tetragonal RbCuH2 (I4/mcm, #140) was studied in ML-r2SCAN + spin-orbit coupling, where its coefficient α of the SOC-induced valence-band spin splitting equals 0.0000 eV Å.
tetragonal Ta5Si4Ru (P4/mmm, #123) was studied in ML-r2SCAN, where its smallest principal value of unscreened ħω_p equals 2.88 eV.
Within ML-r2SCAN, the (100) facet of monoclinic NiZrWN4 (P2/c, #13) is found to have an occupied surface-state energy referenced to the valence band top of 0.162 eV.
Within ML-r2SCAN+rVV10, Y3InH4Cl8 (R3m) is found to have an effective mass of conduction electrons within the a–b plane of 2.56 mₑ.